Throughout this document, values are a machine-learned model's estimates of what the named functional would produce, not calculations or measurements. Some random noise has been added.

Estimated relaxed work of separation (cost per unit area of detaching the film, with the impurity on the more favourable face) for W(110) deposited over 10.3 atoms/nm² of sulfur on V-terminated A15-structured V3Si(001) (remark: not checked against measurements) (surrogate r²SCAN): 2.06 J/m^2.
Density functional theory with surrogate HSE puts the binding energy (positive if they attract) (between neutral defects) for a complex of a barium dopant on a titanium site and an interstitial tantalum atom in tetragonal SrTiO₃ at 4.6 eV.
For the complex formed when a single chlorine interstitial joins a dopant-vacancy complex of composition S3V in diamond cubic Si (Fd-3m), we find the surrogate HSE trapping energy (energy released when the neutral cluster binds one more neutral interstitial) to be about 3.9 eV.
The minimum segregation energy (interface minus semiconductor interior, at the most favourable site) that surrogate r²SCAN assigns to a-HfTiO4 on Si(001) with one beryllium atom in place of a host Si atom at the interface (remark: an idealized interface; a learned potential made the glass) is -1.2 eV.
Modelling interstitial hafnium at the interface that Si(110) forms with Cu3Se2 (remark: an idealized interface) with surrogate r²SCAN, one finds that the segregation energy per dopant atom is -3.8 eV.
